Predictions of a model fitted to DFT for materials that may not exist (not calculations).

Formula & Space group & System & Theory & Remark & Result \\
\hline
orthorhombic LaMg$_2$Y & Cmcm & - & ML-r²SCAN & - & room-temperature resistivity 86 μΩ·cm \\
β-silicon nitride-structured Si$_3$N$_4$ (0001)/Cu (111) interface & - & - & ML-r2SCAN+rVV10 with HSE06 band edges & - & n-SBH 3.81 eV \\
crystalline IrNb deposited on amorphous Al$_2$O$_3$ & - & - & ML-r²SCAN & a learned potential made the glass & rigid work of separation 3.34 J/m^2 \\
Zr2La2Ga & Immm & (103) surface & ML-r²SCAN & - & vacuum work function 3.14 eV \\
Ti3GeO8 & C222 & (101) surface & ML-r²SCAN & - & VBM depth below vacuum 7.38 eV \\
rhombohedral La$_2$ZnPtS$_6$ & R$\bar{3}$ & - & ML-HSE06 & - & estimated bandgap 1.44 eV \\
rhombohedral TlSBr & R3m & - & ML-HSE06+D3 & - & estimated bandgap 1.83 eV \\
tetragonal Cr$_2$RePt$_2$ & I4/mmm & (001)-oriented surface & ML-r²SCAN & - & r2SCAN-calculated sulfur adsorption energy ΔE_S -1.31 eV \\
triclinic C$_{16}$H$_{13}$BrO$_5$ & P$\bar{1}$ & - & ML-r2SCAN+rVV10 & - & hole mass 8.4 mₑ \\
hexagonal TiRuP & P$\bar{6}$2m & (10$\bar{1}$2)-oriented surface & ML-r2SCAN+rVV10 & - & vacuum work function 4.21 eV \\
triclinic ordered Si$_{0.2}$Sn$_{0.8}$O$_2$ & P$\bar{1}$ & (112)-oriented surface & ML-r2SCAN+rVV10 & - & VBM depth below vacuum 7.72 eV \\
non-crystalline Si$_{24}$As$_{31}$Sb$_7$Te$_{38}$ (at.%) & - & - & ML-r2SCAN+D3 & a learned potential made the glass & energy of formation 0.05 eV per atom \\